Rough figures, taken from calculations and perturbed at random

We ran approximate HSE06 on a nearest-neighbor Si_{Y}–Si_{Y} pair in C-type Y2O3 (remark: the host may rearrange around Si_Y–Si_Y(-2); some electrons of Si_Y(-2) may be the host's own) and found that its complex binding energy for Fermi level at the conduction band minimum (energy cost of separating the pair) is -0.09 eV. When Be on Si's site next to Be on Si's site in 4H-SiC (P63mc) is calculated with approximate HSE06 (remark: Be_Si–Be_Si(0) may not be converged; Be_Si–Be_Si can rearrange into a lower defect), the charge-state transition level (0/1−) referenced to the VBM is 0.48 eV. When a nearest-neighbor F_{O}–N_{O} pair in hafnium oxide HfO2 (Pca2_1) is calculated with approximate HSE06, the charge-state transition level (2+/1+) referenced to the VBM is 1.75 eV. When B on Si's site next to interstitial Cu in alpha-quartz SiO2 (P3221) is calculated with approximate HSE06 (remark: the host may rearrange around B_Si–Cu_i(-2); the host may rearrange around Cu_i(-1)), the complex binding energy for B_{Si}¹⁻ + Cu_{i}¹⁻ ⇌ (B_{Si}–Cu_{i})²⁻ (energy cost of separating the pair) is -0.23 eV. When B on Si's site next to Ti on Hf's site in HfSiO4 (I41/amd) is calculated with approximate HSE06 (remark: the host may rearrange around B_Si–Ti_Hf(+2)), the complex binding energy for B_{Si}¹⁺ + Ti_{Hf}¹⁺ ⇌ (B_{Si}–Ti_{Hf})²⁺ (energy cost of separating the pair) is 0.55 eV. We ran approximate HSE06 on a nearest-neighbor Mg_{Zr}–H_{i} pair in monoclinic ZrO2 (P2_1/c) and found that its complex binding energy for neutral defects (energy cost of separating the pair) is 3.88 eV. When a nearest-neighbor F_{O}–V_{La} pair in hexagonal La2O3 (P-3m1) is calculated with approximate HSE06 (remark: F_O–v_La can rearrange into a lower defect), the complex binding energy for F_{O}¹⁻ + V_{La}³⁻ ⇌ (F_{O}–V_{La})⁴⁻ (energy cost of separating the pair) is 0.13 eV. We ran approximate HSE06 on N on O's site next to a vacancy of O in Si2N2O (Cmc21) and found that its complex binding energy for neutral defects (energy cost of separating the pair) is -0.44 eV. We ran approximate r2SCAN on migration of the Ta interstitial in θ-Al2O3 (2+ charge state, unpaired electrons: 1) and found that its migration barrier along [0 0 1] is 1.85 eV. We ran approximate HSE06 on a nearest-neighbor Al_{Hf}–W_{Hf} pair in ordered Hf0.5Zr0.5O2 (Pc) (ordered mixed crystal) and found that its charge-state transition level (1−/2−) referenced to the VBM is 4.79 eV. When Y on Ti's site next to interstitial H in anatase TiO2 (I41/amd) is calculated with approximate HSE06, the complex binding energy for Y_{Ti}¹⁻ + H_{i}¹⁺ ⇌ (Y_{Ti}–H_{i})⁰ (energy cost of separating the pair) is 0.53 eV. When Na migration by the interstitial mechanism in GaN (P63mc) (wurtzite, charge +1) is calculated with approximate r2SCAN, the migration barrier along [0 0 1] is 2.4 eV. When a nearest-neighbor V_{Si}–V_{Si} pair in diamond cubic Si is calculated with approximate HSE06, the complex binding energy for V_{Si}¹⁻ + V_{Si}⁰ ⇌ (V_{Si}–V_{Si})¹⁻ (energy cost of separating the pair) is 2.48 eV. When a nearest-neighbor Cu_{Ga}–In_{Ga} pair in zinc-blende GaAs (F-43m) is calculated with approximate HSE06, the complex binding energy for Cu_{Ga}⁰ + In_{Ga}⁰ ⇌ (Cu_{Ga}–In_{Ga})⁰ (energy cost of separating the pair) is -0.11 eV. When a nearest-neighbor K_{Sn}–V_{Sn} pair in tetragonal SnO is calculated with approximate HSE06, the complex binding energy for neutral defects (energy cost of separating the pair) is 0.06 eV. When a nearest-neighbor Mg_{C}–V_{C} pair in C (Fd-3m) is calculated with approximate HSE06, the complex binding energy for Mg_{C}¹⁻ + V_{C}⁰ ⇌ (Mg_{C}–V_{C})¹⁻ (energy cost of separating the pair) is 8.59 eV. When a nearest-neighbor Cl_{Te}–Cl_{Te} pair in zinc-blende CdTe (F-43m) is calculated with approximate HSE06 (remark: the host may rearrange around Cl_Te–Cl_Te(0)), the complex binding energy for Cl_{Te}¹⁺ + Cl_{Te}¹⁺ + 2 e⁻ ⇌ (Cl_{Te}–Cl_{Te})⁰ (energy cost of separating the pair) is -0.01 eV. When a nearest-neighbor Al_{Ga}–Sn_{Ga} pair in β-Ga2O3 is calculated with approximate HSE06, the complex binding energy for neutral defects (energy cost of separating the pair) is 0.44 eV. When migration of the Mn interstitial in zinc-blende BAs (neutral charge state, unpaired electrons: 3) is calculated with approximate HSE06, the migration barrier for 3D diffusion is 1.21 eV. We ran approximate HSE06 on P on Te's site next to a vacancy of Te in ZnTe (F-43m) (remark: the host may rearrange around P_Te–v_Te(-1); P_Te–v_Te can rearrange into a lower defect) and found that its charge-state transition level (1+/1−) referenced to the VBM is 1.62 eV. We ran approximate HSE06 on a nearest-neighbor V_{O}–V_{Zn} pair in B4 ZnO and found that its charge-state transition level (2+/1+) referenced to the VBM is 0.03 eV. We ran approximate HSE06 on P on Se's site next to interstitial H in 2H-WSe2 (P63/mmc) and found that its complex binding energy for Fermi level at the valence band maximum (energy cost of separating the pair) is 1.24 eV.